Surrogate-model predictions

Fm3̄m Co(111)/R3̄m Bi₂Te₃(0001) by ML-r2SCAN+rVV10 (remark: this method failed a lab check: work of separation) => separation work 1.29 J m-2
Fm3̄m TaN(100)/R3̄m RbNdSe₂(0001) by ML-r2SCAN+rVV10 (remark: this method failed a lab check: work of separation) => separation work 0.27 J m-2